Estimates, from a fitted model

Columns: ML-estimated resistivity [μΩ-cm]; ML-estimated melting point [K]; ML-estimated thermal conductivity [W m⁻¹ K⁻¹]
LaCrB4 (lanthanum chromium boride) (Pbam, no. 55) is 117 2286 10
Sn4N (tin nitride) is 71 626 13
YbMo6O8 (ytterbium molybdenum oxide) is 124 1883 3.8
Sr3PbN (strontium lead nitride) is 473 1477 1.7
ErNi6P4 (erbium nickel phosphide) is 95 1588 7.7
Ce3Ga0.2In0.8C0.934N0.025 is 185 1437 1.4
Sr-Al-Ag compound SrAlAg2 is 21.8 1077 36
SrB2Pd2 is 42.1 1617 22
Mg-V compound MgV3 is 101 1437 12
BaGe4 is 135 974 6.8
Na-Sr compound NaSr (Fd-3m, no. 227) is 22.2 617 35
Ho7MgCo4Ge12 (holmium magnesium cobalt germanide) is 133 1511 4.5
NbNiSb is 150 1601 7.7
K-Al compound K3Al13 is 25.1 979 33
V0.96S0.04As2 is 115 1532 5.2
Li-Cr compound Li4Cr3 is 61 825 15
KFe2P2 (potassium iron phosphide) is 129 1404 7.0
Sn2Os2O7 (tin osmium oxide) is 299 1726 9
TaRuGe (tantalum ruthenium germanide) is 179 1938 5.0
GdTa2Al2 is 63 2031 17
Na-Ni-Pb compound Na2NiPb is 53 806 15
In2Mn is 92 953 10
Li2SeTi2 is 110 1505 7.0
YNi2Mg2 is 28.0 1076 29